Calculated results with some random noise added

approximate hybrid DFT (HSE06) gives the In_Hf–F_O center in monoclinic hafnium dioxide (P21/c) a binding energy of the complex for neutral pair from neutral constituents (energy cost of separating the pair) of 5.64 eV.
approximate hybrid DFT (HSE06) gives F on O's site next to Sn on Ga's site in beta-Ga2O3 (C2/m) a binding energy of the complex for F_O^+1 + Sn_Ga^+1 + 2 e⁻ ⇌ (F_O–Sn_Ga)^0 (energy cost of separating the pair) of -0.01 eV.
approximate hybrid DFT (HSE06) gives the V_C–Be_C center in diamond (carbon) a (0/−1) acceptor level below the conduction band of 3.12 eV.
approximate hybrid DFT (HSE06) predicts that the F_i–Cd_Ga center in wurtzite gallium(III) nitride (remark: Cd_Ga–F_i(+1) can rearrange into a lower defect; Cd_Ga–F_i can rearrange into a lower defect; F_i can rearrange into a lower defect) has a binding energy of the complex for Fermi level at the valence band maximum (energy cost of separating the pair) of 0.23 eV.
approximate hybrid DFT (HSE06) gives the Y_Zr–N_O center in HfZrO4 (HZO) (Pc) (ordered alloy) (remark: the host may rearrange around N_O–Y_Zr(+6); N_O–Y_Zr(+6) may not be converged; the host may rearrange around N_O–Y_Zr(+4); N_O–Y_Zr(+4) may not be converged) a (+6/+4) transition level below the conduction band of 5.05 eV.
approximate hybrid DFT (HSE06) gives the Zn_Al–Zn_Al center in wurtzite aluminum nitride (P63mc) a binding energy of the complex for neutral pair from neutral constituents (energy cost of separating the pair) of 0.26 eV.
approximate hybrid DFT (HSE06) gives the Pt_Si–Ga_Si center in diamond cubic silicon a binding energy of the complex for neutral pair from neutral constituents (energy cost of separating the pair) of 0.85 eV.
approximate hybrid DFT (HSE06) predicts that Hf on Zr's site next to Sc on Zr's site in monoclinic ZrO2 (P21/c) (remark: the host may rearrange around Sc_Zr(+1)) has a binding energy of the complex for Hf_Zr^0 + Sc_Zr^+1 + h⁺ ⇌ (Hf_Zr–Sc_Zr)^+2 (energy cost of separating the pair) of -0.16 eV.
approximate hybrid DFT (HSE06) predicts that N_O in theta-aluminium oxide has a (+3/+2) triple donor level below the conduction band of 6.33 eV.